Estimated by a model fitted to DFT

With ML-predicted HSE, we obtain for a vanadium interstitial complexed with a carbon interstitial in Si a pair binding energy for (C$_{\mathrm{i}}$-vanadium$_{\mathrm{i}}$)$^{•}$ from C$_{\mathrm{i}}^{×}$ + vanadium$_{\mathrm{i}}^{•}$ (energy cost of separating the pair) of 2.08 eV.
With ML-estimated HSE06, we obtain for Y on Ge's site next to Zr on Ge's site in quartz-type GeO2 a pair binding energy (Y_Ge(-1) + Zr_Ge(0) → Y_Ge–Zr_Ge(-1)) of 0.07 eV.
With ML-estimated HSE06, we obtain for a nearest-neighbor pair of a Ta atom occupying a Hf site and Nb on the Hf site in monoclinic HfO2 a charge-conserving binding energy for Nb_Hf(0) + Ta_Hf(+1) → Nb_Hf–Ta_Hf(+1) of 0.06 eV.
Calculations on a nearest-neighbor pair of a Lu_Y substitution and substitutional Ca on the Y sublattice in bixbyite Y2O3 with ML-estimated HSE06 yield a neutral complex dissociation energy of 0.15 eV.
With ML-predicted HSE06, we obtain for Ti substituting for Zr as a nearest neighbour of Ti occupying one Zr site in monoclinic ZrO2 a binding energy for Ti_Zr(-1) + Ti_Zr(0) → Ti_Zr–Ti_Zr(-1) of 0.14 eV.
Calculations on Mg occupying one In site and Sc at a site normally held by In side by side in cubic In2O3 with surrogate HSE06 yield a binding energy evaluated at mid-gap of 0.01 eV.
Calculations on a single S atom replacing Te adjacent to one Li atom in place of a host Zn atom in ZnTe (F-43m) with ML-predicted HSE06 yield a complex binding energy, Li_Zn(-1) + S_Te(0) → Li_Zn–S_Te(-1) of 0.34 eV.
Calculations on a complex of an extra, interstitial Li atom and an extra, interstitial N atom in α-SnO with ML-estimated HSE06 yield a binding energy of the complex formed via Li_i(+1) + N_i(+1) → Li_i–N_i(+2) of 0.17 eV.
With estimated HSE06, we obtain for the B_In-N_i pair in crystalline InGaZnO4, with Ga and Zn ordered in rows a binding energy in the neutral charge state of 1.13 eV.
Calculations on Ge on the Si sublattice adjacent to a single Be atom replacing Si in 3C-SiC with ML-estimated HSE06 yield a binding energy when E_F lies at the conduction band's bottom of -0.1 eV.
Calculations on a S atom occupying a Ge site paired with a K atom at an interstitial site in germanium with estimated HSE06 yield a binding energy (attraction positive) for S_Ge(0) + K_i(+1) + e⁻ → S_Ge–K_i(0) of 0.7 eV.
Calculations on an interstitial F atom and the Br-on-O substitution on neighbouring sites in wurtzite BeO with ML-predicted HSE06 yield a charge-neutral pair binding energy of 7.56 eV.